Output of a DFT surrogate for materials that may not exist (not simulated directly)

Within ML-r²SCAN, Pd2MgNb (P4/mmm, no. 123) is found to have a bulk modulus B of 145 GPa.

Within ML-r²SCAN, BiMg2Sc3S8 (R-3m, no. 166) (remark: without LO-TO splitting) is found to have a highest phonon wavenumber at q = 0 (without LO–TO splitting) of 369 cm^-1.

BiNi5Ir5ZnH6 (Pmmm, no. 47) was studied in ML-r²SCAN, where its bulk modulus B equals 214 GPa.

Within ML-r²SCAN with hybrid band edges, amorphous La1O1.09N0.27 on monolayer WSe2 (remark: a learned potential made the glass; this method failed a lab check) is found to have a CBO (La1O1.09N0.27 relative to WSe2) of 2.2 eV.

Within ML-DD-RSH-CAM, the O(As) defect in Be2TiGeAs4 (I-4, no. 82) (remark: further charges may be stable) is found to have a transition level ε(0/−1) measured from the VBM of 0.6 eV.

CaLa2WO7 (P21/c, no. 14) was studied in ML-r²SCAN, where its high-frequency relative permittivity equals 4.5.

Within ML-r²SCAN+rVV10, KHfPS5 (C2/m, no. 12) is found to have a mh of 2.3 m_0.

Within ML-r²SCAN, the (100) surface of CdC2O4 (Pmna) (from the bulk band edges) is found to have an ionization energy of 7.6 eV.